Estimates for ideal, clean interfaces

{"compound": "ScNi₂(111) on top of NbPd₃(112)", "method": "ML-r2SCAN+rVV10", "work of separation W_sep [J/m²]": 4.22}